Wherever a method is named below, the value is a machine-learned estimate of what it would give, not a calculation or measurement. Some random noise has been added.

In the case of a single C3V defect in diamond-cubic germanium (Fd3̄m) with one Ag atom in an interstitial position attached, the capture energy (drop in energy on adding one neutral interstitial to the neutral cluster) from ML-estimated HSE06 hybrid DFT is about 4.2 eV.
Next is one Cr atom in an interstitial position located at the Si(111)/PdGe boundary (remark: an idealized interface), where ML-estimated r2SCAN meta-GGA puts the segregation energy (energy change on moving the dopant from inside the semiconductor to its most stable interface site) at -1.8 eV.
Result for a single Se atom replacing Si at the interface that Si(111) forms with Mo3P (remark: an idealized interface), ML-estimated r2SCAN meta-GGA level, segregation energy (best interface site versus semiconductor bulk, negative values favour pile-up): -2.2 eV.
For reference, the ML-estimated r2SCAN+rVV10 work of separation after relaxation for Pb(111)/La2SiO5(100) with C at a dose of 1.2e15 cm^-2 between film and substrate (remark: this method failed a lab check: a work of adhesion's change between two substrates) is about 0.5 J m⁻².
Entry for Na at an interstitial site at the boundary between Si(001) and a film of a-Hf0.6Mg0.4O1.6 (remark: an idealized interface; a learned potential made the glass): ML-estimated r2SCAN meta-GGA energy of segregation (dopant at the optimal interface site minus dopant in the semiconductor) = -3.20 eV.
The incremental binding energy (separate cluster and interstitial minus the combined complex, all neutral) obtained with ML-estimated HSE06 hybrid DFT for the complex formed when one N atom in an interstitial position joins a vacancy whose nearest neighbours include four Zn in diamond-cubic Ge (Fd-3m) is 3.42 eV.
Entry for a substitutional Ge atom in the interfacial region of a-HfSiO4/Si(001) (remark: an idealized interface; a learned potential made the glass): ML-estimated r2SCAN meta-GGA energy of segregation (dopant at the optimal interface site minus dopant in the semiconductor) = about 0.10 eV.
Using ML-estimated HSE06 hybrid DFT, we find that the binding energy (positive if they attract) (between neutral defects) for O-site Br paired with a Sc interstitial in alpha-quartz SiO2 (P3_221, trigonal) is -1.5 eV.
With exchange and correlation described by ML-estimated HSE06 hybrid DFT, the binding energy (positive if they attract) (between neutral defects) for interstitial Li next to interstitial W in zinc-blende GaP (F-43m) is about 0.49 eV.
This section concerns a Bi–B defect pair (Bi_O–B_i) in monoclinic O2Zr (P2_1/c), whose binding energy of the complex (neutral defects, positive = bound) in ML-estimated HSE06 hybrid DFT is 1.0 eV.
Our ML-estimated HSE06 hybrid DFT estimate of the interstitial trapping energy (energy before capture minus energy after, neutral charge states throughout) for the CV complex in Si after capturing interstitial F is 2.75 eV.
For a system consisting of a vacancy on the carbon sublattice complexed with a silver interstitial (V_C–Ag_i) in 3C-SiC (F-43m), the ML-estimated HSE06 hybrid DFT association energy for neutral pair from neutral constituents (positive = bound) is 5.86 eV.
For the Be-on-Si substitution at the interface that Si(001) forms with Sc (remark: an idealized interface), we find the ML-estimated r2SCAN meta-GGA interface segregation energy (lowest-energy interface site minus semiconductor bulk site) to be about -1.9 eV.
